Surrogate-model predictions

- Im-3m Na(110) on top of P-3m1 CaMg2Bi2(0001): ML-r2SCAN+rVV10 (remark: this method failed a lab check: work of separation) work of separation 0.5 J/m²